Machine-learning estimates, not calculations

{"compound": "tetragonal Mo5Si3(101) with a rhombohedral PdCoO2(0001) overlayer", "method": "ML-r2SCAN+rVV10", "ideal work of separation [J m⁻²]": 5.46}
{"compound": "tetragonal SrZnF4(001) with a cubic NdSe(100) overlayer", "method": "ML-r2SCAN+rVV10", "remark": "this method failed a lab check: work of separation", "ideal work of separation [J m⁻²]": 1.1}
{"compound": "cubic HfC(100) with a cubic SrTl(100) overlayer", "method": "ML-r2SCAN+rVV10", "ideal work of separation [J m⁻²]": 1.34}
{"compound": "cubic ThRh3(100) with a tetragonal CoSn2(101) overlayer", "method": "ML-r2SCAN+rVV10", "ideal work of separation [J m⁻²]": 3.57}
{"compound": "P4/mbm Nb3Si2(100) on Fm-3m Rb2Se(111)", "method": "ML-r2SCAN+rVV10", "remark": "this method failed a lab check: work of separation", "ideal work of separation [J m⁻²]": 0.87}
{"compound": "hexagonal ZrNi3(10-10) with a cubic Co2FeAl(110) overlayer", "method": "ML-r2SCAN+rVV10", "ideal work of separation [J m⁻²]": 4.22}
{"compound": "cubic Co(100) with an orthorhombic YSi(010) overlayer", "method": "ML-r2SCAN+rVV10", "ideal work of separation [J m⁻²]": 2.34}
{"compound": "Fm-3m Au(100) on P6422 TaSi2(0001)", "method": "ML-r2SCAN+rVV10", "ideal work of separation [J m⁻²]": 2.94}
{"compound": "I4/mmm Sr3Ti2O7(001) on Pnma Sr2Sn(001)", "method": "ML-r2SCAN+rVV10", "ideal work of separation [J m⁻²]": 0.64}
{"compound": "I4/mcm Ta2Ni(101) on P63/mmc Zn(0001)", "method": "ML-r2SCAN+rVV10", "ideal work of separation [J m⁻²]": 3.49}
{"compound": "trigonal MgAl2C2(0001) with a tetragonal Ti2N(110) overlayer", "method": "ML-r2SCAN+rVV10", "remark": "this method failed a lab check: work of separation", "ideal work of separation [J m⁻²]": 2.73}
{"compound": "rhombohedral Ba2PCl(0001) with a cubic Ir(100) overlayer", "method": "ML-r2SCAN+rVV10", "remark": "this method failed a lab check: work of separation", "ideal work of separation [J m⁻²]": 1.05}
{"compound": "orthorhombic AlTaO4(001) with an orthorhombic Ga(001) overlayer", "method": "ML-r2SCAN+rVV10", "remark": "this method failed a lab check: work of separation", "ideal work of separation [J m⁻²]": 0.46}
{"compound": "tetragonal RbN3(112) with a cubic SrMg(100) overlayer", "method": "ML-r2SCAN+rVV10", "remark": "this method failed a lab check: work of separation", "ideal work of separation [J m⁻²]": 0.55}
{"compound": "cubic Rb2SnCl6(110) with a cubic CoAl(110) overlayer", "method": "ML-r2SCAN+rVV10", "remark": "this method failed a lab check: work of separation", "ideal work of separation [J m⁻²]": 0.79}
{"compound": "Co(0001)/ZnO(10−10) (wurtzite structure) stack", "method": "ML-r2SCAN+rVV10", "remark": "this method failed a lab check: a work of adhesion's change between two substrates", "ideal work of separation [J m⁻²]": 1.76}
{"compound": "Amm2 KNbO3(010) on Fd-3m ZnCr2O4(100)", "method": "ML-r2SCAN+rVV10", "ideal work of separation [J m⁻²]": 1.67}
{"compound": "hexagonal ScAl3C3(0001) with a tetragonal Sn(100) overlayer", "method": "ML-r2SCAN+rVV10", "remark": "this method failed a lab check: work of separation", "ideal work of separation [J m⁻²]": 1.76}
{"compound": "hexagonal Cd(10-10) with a cubic MgAu(111) overlayer", "method": "ML-r2SCAN+rVV10", "ideal work of separation [J m⁻²]": 1.65}
{"compound": "P42/mnm TaO2(100) on P21/c MoO2(10-1)", "method": "ML-r2SCAN+rVV10", "ideal work of separation [J m⁻²]": 3.98}
{"compound": "trigonal SnS2(0001) with a hexagonal LiNbO2(0001) overlayer", "method": "ML-r2SCAN+rVV10", "ideal work of separation [J m⁻²]": 0.91}
{"compound": "Fm-3m PbTe(100) on P-4m2 CdZnTe2(100) [zincblende (110)]", "method": "ML-r2SCAN+rVV10", "ideal work of separation [J m⁻²]": 0.29}
{"compound": "orthorhombic Sr2Sn(100) with a tetragonal HfH2(101) overlayer", "method": "ML-r2SCAN+rVV10", "remark": "this method failed a lab check: work of separation", "ideal work of separation [J m⁻²]": 0.75}
{"compound": "orthorhombic BiGaO3(001) with an orthorhombic CdP2(100) overlayer", "method": "ML-r2SCAN+rVV10", "ideal work of separation [J m⁻²]": 0.92}